These calculated values have been blurred a little, so none is exact

4H-silicon carbide in P63mc, #186, nearest-neighbor O_i–Ge_Si pair
functional: approximate DFT-HSE06
E(0/−2) - E_VBM: 2.15 eV

wurtzite gallium(III) nitride, nearest-neighbor N_i–N_i pair
functional: approximate DFT-HSE06
E(+1/0) - E_VBM: 2.52 eV